Compound & Symmetry & System & Functional & Remark & Result \\
\hline
P63mc BeO(0001)B on R-3c LaAlO3(01-12) & - & - & ML-r2SCAN+rVV10 with HSE06 band edges & - & VBO (BeO relative to LaAlO₃) -1.84 eV \\
LaZnSiSb & No. 129 & - & ML-r2SCAN+rVV10 & - & estimated band gap 0.00 eV \\
Zr₀.₈Sm₀.₂O₁.₉/GaN insulator-semiconductor interface & - & - & ML-r2SCAN with hybrid band edges & a learned potential made the glass; this method failed a lab check; 4f levels left out & electron injection barrier 1.37 eV \\
BaCaGe(001) slab & No. 62 & - & ML-r2SCAN & - & NH₂ adsorption energy (r2SCAN) -0.91 eV \\
amorphous In10Si8Se82 & - & - & ML-r2SCAN+rVV10 & a learned potential made the glass & mass density ρm 4.35 g/cm^3 \\
ScPd₃ in contact with GaP(110) & - & - & ML-r2SCAN & - & interfacial energy σ 0.40 J m-2 \\
CuAlSi₂As₄ & No. 7 & - & ML-r2SCAN & - & κL (avg., isotopically pure, 300 K, r2SCAN-BTE) 24.7 W/m-K \\
Mg₃Ru₃As & No. 166 & - & ML-r2SCAN & - & modulus of rigidity 58 GPa \\
CuSr₂F₈·2H₂O & No. 15 & - & ML-HSE06 & - & ε∞ 2.17 \\
KZr₂N₃(107) slab & No. 139 & from the bulk band edges & ML-HSE06 & - & E_vac − E_VBM 3.53 eV \\
a-Hf₀.₃₃Mg₀.₃₂Nb₀.₂₆Al₀.₀₉Ox & - & - & ML-r2SCAN+rVV10 & a learned potential made the glass & formation energy per atom (E_form) -3.23 eV/atom \\
BP(101̄0) slab & No. 186 & from the bulk band edges & ML-r2SCAN & - & E_vac − E_VBM 4.89 eV \\